1. B13Co28Fe59 glass: ML-DFT (r2SCAN) (remark: a learned potential made the glass; the modulus is about 15% above a fully relaxed glass's) modulus of elasticity 164 GPa
2. hexagonal yttrium(III) bromide (P63/mmc, no. 194): ML-hybrid DFT (HSE06) estimated E_gap 3.72 eV
3. rhombohedral K2LuBTe4 (R-3m, no. 166): ML-hybrid DFT (HSE06) optical permittivity ε_opt 5.83
4. tetragonal Al2SiSe(101) (I-42d, no. 122): ML-DFT (r2SCAN) ionization potential (IP) 4.87 eV